{"compound": "Ba2ScAg5S6", "space_group": "C2/m", "system": "neutral Ba vacancy, Ba-rich", "method": "ML-r²SCAN", "defect formation energy [eV]": 6.23}